{"formula": "C2/m TaSb2(001) on P-4m2 InGaSb2(100) [zincblende (110)]", "xc": "ML-r2SCAN+rVV10 with HSE06 band edges", "remark": "this method failed a lab check", "n-type SBH [eV]": 0.09}
{"formula": "Fddd TiGe2(010) on P-3m1 Ge2As2Te5(0001)", "xc": "ML-r2SCAN+rVV10 with HSE06 band edges", "remark": "this method failed a lab check", "n-type SBH [eV]": 0.06}
{"formula": "fcc Rh(100)/mullite-type Bi2Al4O9(001) stack", "xc": "ML-r2SCAN+rVV10 with HSE06 band edges", "remark": "this method failed a lab check", "n-type SBH [eV]": 1.77}
{"formula": "Fd-3m TiW(110) [bcc (110)] on Fm-3m CeO2(110)", "xc": "ML-r2SCAN+rVV10 with HSE06 band edges", "remark": "this method failed a lab check", "n-type SBH [eV]": 0.66}